crystal, theory, remark, p-SBH [eV]
Fm-3m scandium arsenide (100)/P63/mmc copper aluminum oxide (10-10) interface, ML-r2SCAN+rVV10 with HSE06 band edges, this method failed a lab check, 2.3